{"compound": "Au3TbSr2Se5", "space_group": "I41/amd", "method": "ML-r²SCAN+rVV10", "hole eff. mass [mₑ]": 0.9}
{"compound": "ZnCdCa30O32", "space_group": "Pnma", "method": "ML-r2SCAN meta-GGA", "hole eff. mass [mₑ]": 4}
{"compound": "BiIn17Al6O36", "space_group": "P-1", "method": "ML-r2SCAN meta-GGA", "hole eff. mass [mₑ]": 7}
{"compound": "AuLi5O4", "space_group": "C2/m", "method": "ML-r2SCAN meta-GGA", "hole eff. mass [mₑ]": 2.2}
{"compound": "ThNd2O5", "space_group": "Pnma", "method": "ML-r2SCAN meta-GGA", "hole eff. mass [mₑ]": 2.8}
{"compound": "VScO2Br2", "space_group": "Pmm2", "method": "ML-r²SCAN+U+rVV10", "hole eff. mass [mₑ]": 3.2}
{"compound": "TaAg3Te4", "space_group": "I-42m", "method": "ML-r2SCAN meta-GGA", "hole eff. mass [mₑ]": 0.6}
{"compound": "MnRb3O4", "space_group": "P1", "method": "ML-r²SCAN+U", "hole eff. mass [mₑ]": 12}
{"compound": "P5H14Br2N15", "space_group": "C2", "method": "ML-r²SCAN+rVV10", "hole eff. mass [mₑ]": 9}
{"compound": "Sn4Ba3P6", "space_group": "P21/m", "method": "ML-r²SCAN+rVV10", "hole eff. mass [mₑ]": 0.8}
{"compound": "IrAs2", "space_group": "P21/c", "method": "ML-HSE06 with spin-orbit coupling where it matters, averaged at 300 K, over all directions", "avg. mh* at the HSE06 level [mₑ]": 0.4}
{"compound": "C4H4N2O10V4Zn", "space_group": "Cmcm", "method": "ML-r²SCAN+rVV10", "hole eff. mass [mₑ]": 4}
{"compound": "Li3UN3", "space_group": "P2/c", "method": "ML-r2SCAN meta-GGA", "hole eff. mass [mₑ]": 1.7}
{"compound": "HgPbRbBr5", "space_group": "C2/c", "method": "ML-r²SCAN+rVV10", "hole eff. mass [mₑ]": 1.0}
{"compound": "Bi2CaO4", "space_group": "I4/mmm", "method": "ML-r2SCAN meta-GGA", "hole eff. mass [mₑ]": 0.8}
{"compound": "CaCu4ZrO17As4", "space_group": "P4212", "method": "ML-r2SCAN meta-GGA", "hole eff. mass [mₑ]": 18}